Estimates, from a fitted model

For each compound: ML-estimated Debye temperature [K]; ML-estimated formation enthalpy [eV/atom]; ML-estimated thermal conductivity [W/(m K)]; ML-estimated volume per atom [Å^3]; ML-estimated bulk modulus K [GPa]
ClO 151 -0.15 2.28 21.2 6.7
BaAg₂Sn₀.₉₅Ge₀.₀₅Se₄ 161 -0.82 0.473 27.8 35
Sr2Sc2Sb2OF2 260 -2.66 1.70 20.9 62
CaBe₂Sb₂ 320 -0.43 7.3 21.7 57
MgTiCd2Sb2 221 -0.32 1.14 23.4 55
LiSr₂FeN₂ 332 -0.65 2.37 17.94 65
Cu₁.₂Zn₁.₈Mo₂O₉ 351 -1.76 2.17 13.60 72
Co₁₂Zn₂P₇ 468 -0.55 3.05 11.48 190